Neural-network predictions for possibly hypothetical materials

copper(II) sulfide (CuS) [Pmmn] by ML-PBEsol + SOC → ρ(300 K) 28 μΩ·cm
Ca2CdWO6 [P21/c] by ML-r2SCAN → high-frequency relative permittivity 4.4
ReB$_2$(11$\bar{2}$0) (rhenium diboride structure) with an Os(0001) overlayer by ML-r2SCAN+rVV10 (remark: this method failed a lab check) → work of separation W$_{sep}$ 5.6 J/m²
AgMgSiTe3 [C2/m], neutral Te vacancy, Te-rich by ML-r2SCAN+rVV10 → energy of formation 1.7 eV
face-centered cubic rhodium, dilute solid solution of silicon by ML-r2SCAN → heat of solution with respect to the pure elemental solute -1.6 eV
Ba$_2$AuS$_3$F$_2$ [Pnma] by ML-r2SCAN → electron band mass 3 m_e
P6/mmm TaB2(0001) on I-42m Cu2ZnSiTe4(103) by ML-r2SCAN+rVV10 with HSE06 band edges (remark: this method failed a lab check) → Schottky barrier Φ$_n$ 0.6 eV
CaFe$_4$As$_8$O$_{19}$ [P6$_3$/mmc] by ML-r2SCAN+U → B$_0$ 66 GPa
amorphous Ni52Sc48 oxide by ML-r2SCAN (remark: a learned potential made the glass) → low-frequency dielectric constant 17
In(001)/single-layer ZrS$_3$ junction by ML-r2SCAN+rVV10 with HSE06 band edges (remark: this method failed a lab check) → Schottky barrier Φ$_n$ 0.1 eV
Er$_2$FeN$_3$ [Immm], neutral N vacancy, μ_N at the N-rich limit by ML-r2SCAN → energy of formation 1.2 eV
amorphous Ti$_{17}$Sn$_5$Se$_{78}$ (at.%) by ML-r2SCAN with HSE06's shift (remark: a learned potential made the glass; this method failed a lab check) → predicted optical band gap (Tauc) 1.4 eV